Estimated by a model fitted to DFT

crystal & theory & remark & result \\
\hline
Ta$_3$Al$_2$C(110) covered by Cu$_6$Sn$_5$(100) & ML-estimated r²SCAN+rVV10 & - & work of separation (WoS) 3.04 J/m² \\
R-3m RbLaS2(0001) on I4/mcm RbN3(100) & ML-estimated r²SCAN+rVV10 & - & work of separation (WoS) 0.21 J/m² \\
Rh(001) coating on B-ended YB$_2$(0001) & ML-estimated r²SCAN+rVV10 & this method has passed no lab check, and failed one on pairs that react & interfacial cleavage energy 6.26 J/m² \\
LiNbO$_2$(0001) covered by Pt$_3$Ge(101) & ML-estimated r²SCAN+rVV10 & this method failed a lab check: work of separation & work of separation (WoS) 1.29 J/m² \\